# Neural-network predictions

## As3O4 [P-1]
ML-r2SCAN meta-GGA results
predicted band gap: 2.8 eV